* trigonal Rb2PtC2(10-10) on a trigonal ZrS2(0001) substrate: ML-r2SCAN+rVV10 with HSE06 band edges valence offset (film less substrate) 1.37 eV
* cubic CdO(100) on a hexagonal BN(0001) substrate: ML-r2SCAN+rVV10 with HSE06 band edges valence offset (film less substrate) 1.08 eV
* orthorhombic BeO2H2(011) on a cubic BaSnO3(100) substrate: ML-r2SCAN+rVV10 with HSE06 band edges valence offset (film less substrate) -1.36 eV
* cubic ScF3(110) on an orthorhombic FeSe2(010) substrate, coincidence cell 2: ML-r2SCAN+rVV10 with HSE06 band edges valence offset (film less substrate) -5.63 eV
* cubic BeS(111)B on an orthorhombic Zn2PN3(100) substrate, coincidence cell 2: ML-r2SCAN+rVV10 with HSE06 band edges valence offset (film less substrate) -0.02 eV
* hexagonal Li3N(10-10) on a tetragonal SrBr2(110) substrate: ML-r2SCAN+rVV10 with HSE06 band edges valence offset (film less substrate) 3.28 eV
* cubic Ge(110) on an orthorhombic K2SO4(100) substrate, coincidence cell 2: ML-r2SCAN+rVV10 with HSE06 band edges valence offset (film less substrate) 3.38 eV
* F-43m CdS(110) on P63/mmc MoSe2(0001), fit 2: ML-r2SCAN+rVV10 with HSE06 band edges valence offset (film less substrate) -1.10 eV
* orthorhombic SrCO3(001) on a cubic MgSe(100) substrate: ML-r2SCAN+rVV10 with HSE06 band edges valence offset (film less substrate) -2.85 eV
* I41/a CaZnF4(001) on P63/mmc CuScO2(10-10): ML-r2SCAN+rVV10 with HSE06 band edges valence offset (film less substrate) -4.51 eV
* hexagonal CdS(10-10) on a cubic KMnF3(111) substrate: ML-r2SCAN+rVV10 with HSE06 band edges valence offset (film less substrate) 0.38 eV
* cubic ZnS(110) on a tetragonal AgLaOS(001) substrate, coincidence cell 2: ML-r2SCAN+rVV10 with HSE06 band edges valence offset (film less substrate) -1.23 eV